Output of a DFT surrogate for possibly hypothetical materials (not simulated directly):

Y5Ir4Pd (P4/mmm) / ML-r²SCAN / modulus of rigidity: 43.8 GPa
Fe$_8$Si$_{15}$C (P1) / ML-r²SCAN / modulus of rigidity: 148 GPa
amorphous N60Si20B20 oxide / ML-r2SCAN+rVV10 (remark: a learned potential made the glass) / energy of formation: -1.73 eV/atom
Ba$_{0.5}$Ca$_{0.5}$Zr$_{0.75}$Hf$_{0.25}$O$_3$/PbTiO$_3$, coherently strained to (001)-oriented LaGaO$_3$ / an ML model of a dielectric-dependent hybrid + spin-orbit coupling (remark: this method failed a lab check) / CBO (second layer relative to the first layer): -1.71 eV